β-ZrMo₂O₈(001) grown on orthorhombic CsS(101) | ML-r²SCAN+rVV10 with HSE06 band edges | VBO (film relative to the substrate) -3.71 eV